Surrogate-model predictions

Co₂AlSi₂(0001) [P3̄m1] on an AgCuS(001) [Cmcm] substrate was studied in ML-estimated r2SCAN+rVV10 (remark: this method failed a lab check: work of separation), where its work of separation equals 2.16 J/m².
Within ML-estimated r2SCAN+rVV10, Co₂B(110) [I4/mcm] on an InP(110) [F4̄3m] substrate (remark: this method failed a lab check: work of separation) is found to have a work of separation of 3.05 J/m².
Within ML-estimated r2SCAN+rVV10, Fm-3m Ag(111) on P42/mnm NiF2(100) (remark: this method failed a lab check: work of separation) is found to have a work of separation of 0.55 J/m².
Pm-3m VRh3(100) on I41md TaP(103) was studied in ML-estimated r2SCAN+rVV10, where its work of separation equals 4.32 J/m².
Tm(0001) [P6₃/mmc] on a Pt₂B(101̄0) [P6₃/mmc] substrate was studied in ML-estimated r2SCAN+rVV10, where its work of separation equals 4.62 J/m².
Within ML-estimated r2SCAN+rVV10, Pt₆Si₅(001) [P2₁/m] on a W(111) [Im3̄m] substrate is found to have a work of separation of 4.56 J/m².
the Sn(100)/HfSiO₄(100) interface was studied in ML-estimated r2SCAN+rVV10 (remark: this method failed a lab check: a work of adhesion's change between two substrates), where its work of separation equals 0.53 J/m².
Cs(100) [Im3̄m] on a Na(110) [Im3̄m] substrate was studied in ML-estimated r2SCAN+rVV10, where its work of separation equals 0.24 J/m².
I4/mmm NbGa3(101) on Pna21 BeSiN2(100) was studied in ML-estimated r2SCAN+rVV10 (remark: this method failed a lab check: work of separation), where its work of separation equals 2.06 J/m².
BeSe(110) [F4̄3m] on an AlN(112̄0) [P6₃mc] substrate was studied in ML-estimated r2SCAN+rVV10, where its work of separation equals 0.84 J/m².
Within ML-estimated r2SCAN+rVV10, Ta(111) [Im3̄m] on a PtSn(101̄0) [P6₃/mmc] substrate is found to have a work of separation of 3.37 J/m².
P-3m1 SnS2(0001) on Pnma CuSbS2(001) was studied in ML-estimated r2SCAN+rVV10, where its work of separation equals 0.37 J/m².
Within ML-estimated r2SCAN+rVV10, InBi(102) [P4/nmm] on a CdAs₂(110) [I4₁22] substrate (remark: this method failed a lab check: work of separation) is found to have a work of separation of 0.9 J/m².
Within ML-estimated r2SCAN+rVV10, BaZnOS(010) [Cmcm] on a ZrSe₃(001) [P2₁/m] substrate is found to have a work of separation of 0.27 J/m².
PtAl(111) [P2₁3] on a Ti₃InN(111) [Pm3̄m] substrate was studied in ML-estimated r2SCAN+rVV10, where its work of separation equals 3.8 J/m².
Within ML-estimated r2SCAN+rVV10, Mo(111) [Im3̄m] on a TiB₂(0001) [P6/mmm] substrate is found to have a work of separation of 4.86 J/m².
Within ML-estimated r2SCAN+rVV10, R-3m CuRhO2(10-11) on F-43m TiPtGe(100) is found to have a work of separation of 3.48 J/m².
Within ML-estimated r2SCAN+rVV10, MgB₂(101̄1) [P6/mmm] on a WTe₂(001) [Pmn2₁] substrate is found to have a work of separation of 0.54 J/m².
Within ML-estimated r2SCAN+rVV10, TiRe(100) [Pm3̄m] on a PbTe(111) [Fm3̄m] substrate (remark: this method failed a lab check: work of separation) is found to have a work of separation of 2.26 J/m².
TlI(010) [Cmcm] on a PbTiO₃(100) [P4mm] substrate was studied in ML-estimated r2SCAN+rVV10, where its work of separation equals 0.47 J/m².
Within ML-estimated r2SCAN+rVV10, NdZn(110) [Pm3̄m] on a RuAl(110) [Pm3̄m] substrate is found to have a work of separation of 3.3 J/m².
Cmcm BaPd(010) on I41/amd ZrSiO4(110) was studied in ML-estimated r2SCAN+rVV10 (remark: this method failed a lab check: work of separation), where its work of separation equals 0.71 J/m².
Ru₅Si₃(110) [Pbam] on a HfRu(110) [Pm3̄m] substrate was studied in ML-estimated r2SCAN+rVV10, where its work of separation equals 4.55 J/m².
Within ML-estimated r2SCAN+rVV10, NdCd(111) [Pm3̄m] on a Ge(100) [Fd3̄m] substrate (remark: this method failed a lab check: work of separation) is found to have a work of separation of 2.51 J/m².
Fd-3m LiGa(110) on P4/mbm Ta3B2(100) was studied in ML-estimated r2SCAN+rVV10, where its work of separation equals 2.76 J/m².
AuZn(100) [Pm3̄m] on a Bi(0001) [R3̄m] substrate was studied in ML-estimated r2SCAN+rVV10, where its work of separation equals 0.97 J/m².
Within ML-estimated r2SCAN+rVV10, the Au(111)/Ti-terminated Ti₅Si₃(101̄1) interface (remark: this method has passed no lab check, and failed one on pairs that react) is found to have a work of separation of 3.2 J/m².
Within ML-estimated r2SCAN+rVV10, ThRh₃(111) [Pm3̄m] on a Si₃N₄(101̄0) [P6₃/m] substrate (remark: this method failed a lab check: work of separation) is found to have a work of separation of 2.97 J/m².
Within ML-estimated r2SCAN+rVV10, Fd-3m ZnAl2S4(110) on F-43m AlAs(110) is found to have a work of separation of 0.72 J/m².
NbSb₂(001) [C2/m] on a Ni₃Ge(110) [Pm3̄m] substrate was studied in ML-estimated r2SCAN+rVV10, where its work of separation equals 4.09 J/m².
TiSi₂(010) [Cmcm] on a HgF₂(111) [Fm3̄m] substrate was studied in ML-estimated r2SCAN+rVV10 (remark: this method failed a lab check: work of separation), where its work of separation equals 3.21 J/m².
Within ML-estimated r2SCAN+rVV10, Cd(0001) [P6₃/mmc] on a TiTc(110) [Pm3̄m] substrate is found to have a work of separation of 2.37 J/m².